Note: every value here is a machine-learned estimate of the named method's result; none was calculated or measured. Some random noise has been added.

Q: What is the estimated r2SCAN interface segregation energy (lowest-energy interface site minus semiconductor bulk site) for the Al_i defect at the plane of contact between LaGe and SiGe(110) (remark: an idealized interface)? A: -3.2 eV.
The estimated r2SCAN interface segregation energy (lowest-energy interface site minus semiconductor bulk site) for the Bi_Si substitutional defect where ZrMo2 meets Si(001) (remark: an idealized interface) is -1.78 eV.
In estimated r2SCAN, the best-site segregation energy associated with the Te-on-Si substitution at the Sc2Pt/Si(111) interface (remark: an idealized interface) is about -1.3 eV.
The segregation energy (dopant energy at the best interface site minus that inside the semiconductor) that estimated r2SCAN assigns to the Mo (bcc)/Si(001) heterointerface hosting a single Nb interstitial (remark: an idealized interface) is about -1.9 eV.
What does estimated r2SCAN give for the best-site segregation energy of the amorphous CaO/Si(001) interface with a single Mn interstitial (remark: an idealized interface; a learned potential made the glass)? 0.00 eV.
This section concerns Ga substituting for Ge at the boundary between Ge(111) and a film of Zr2Si (relaxed from COD 2310931) (remark: an idealized interface), whose segregation energy (minimum dopant energy over interface sites minus its energy within the semiconductor) in estimated r2SCAN is -0.6 eV.
The predicted segregation energy (final minus initial energy as the dopant leaves the semiconductor interior for the best interface site) for Al at a site normally held by Si at an interface site in the HfGe2 (C49)/Si(110) stack (remark: an idealized interface), using estimated r2SCAN, is about -1.29 eV.
What does estimated r2SCAN give for the interfacial segregation energy of the Pt_i defect in the interfacial region of Hf2Cu (relaxed from COD 1524980)/Ge(001) (remark: an idealized interface)? -1.38 eV.
